Machine-learning estimates, not calculations

pyrite-type PdSb2(111) on top of monoclinic Pt6Si5(001)
functional: ML-r2SCAN+rVV10
work of separation: 2.27 J/m²

hexagonal NbB2(0001) on top of orthorhombic CuTe(001)
functional: ML-r2SCAN+rVV10
work of separation: 2.2 J/m²

orthorhombic V2B3(010) on top of AlB2-type ThNi2(0001)
functional: ML-r2SCAN+rVV10
work of separation: 5.53 J/m²

hexagonal LaCu2(10-11) on top of hexagonal NbN(10-12)
functional: ML-r2SCAN+rVV10
work of separation: 3.37 J/m²

cubic TiN(100) on top of rock-salt PaAs(100)
functional: ML-r2SCAN+rVV10
work of separation: 1.45 J/m²

interface between V(110) and SrMoO4(001)
functional: ML-r2SCAN+rVV10
remark: this method failed a lab check: a work of adhesion's change between two substrates
work of separation: 2.7 J/m²

hexagonal BaAg5(10-10) on top of CsCl-type TbZn(110)
functional: ML-r2SCAN+rVV10
work of separation: 1.89 J/m²

Fm-3m ScS(100) on Fd-3m LuIr2(110)
functional: ML-r2SCAN+rVV10
work of separation: 3.07 J/m²